Machine-learning estimates, not calculations

| Crystal | Space group | System | Functional | Remark | Result |
|---|---|---|---|---|---|
| α-quartz GeO2 | P3121 | first-neighbour pair formed by the Ti-on-Ge substitution and one Na atom in place of a host Ge atom | estimated HSE06 | shallow levels aren't counted | transition level below conduction band (-1/-2) 2.4 eV |
| theta-Al2O3 | C2/m | complex of a vacancy on the Al sublattice and the P_Al substitutional defect at nearest-neighbour separation | surrogate HSE06 | shallow levels aren't counted | +2/+1 transition level relative to the CBM (downward) 6.37 eV |